Estimates, from a fitted model

For each compound: ML-estimated Knoop hardness [GPa]; ML-estimated volume per atom [Å³]
CaSmCuO3, 5.7, 15.57
Ce<sub>3</sub>InN<sub>3</sub>Ni, 7.0, 17.14
Fe<sub>0.78</sub>Pd<sub>0.22</sub>As, 6.5, 14.53
Ni<sub>4</sub>Si<sub>14</sub>Yb<sub>5</sub>, 7.9, 16.20
BaSrSi<sub>0.7</sub>Ge<sub>0.3</sub>S<sub>4</sub> (space group #11), 2.5, 25.5
LiRb0.15Ag2.85TiTe4, 1.6, 28.9
Eu<sub>3</sub>SmTe<sub>6</sub>Y, 1.6, 34.1
PPt, 8, 15.71
AgO<sub>4</sub>Zn<sub>2</sub>, 5.8, 11.73
PrN<sub>0.9</sub>Ir<sub>0.1</sub>, 9, 17.96
Ge<sub>9</sub>HoK<sub>3</sub>Mn<sub>6</sub>, 4.5, 19.87
Mo<sub>5</sub>Te<sub>8</sub>, 2.5, 24.6
Ba(OH)Cl·4H<sub>2</sub>O, 0.80, 10.69
Mg<sub>2.99</sub>Y<sub>0.01</sub>Sb<sub>1.12</sub>Bi<sub>0.88</sub>, 0.62, 26.7
Cd<sub>2</sub>CeTe<sub>4</sub>, 1.6, 32.5
MoN<sub>2</sub> (space group #166), 22, 10.07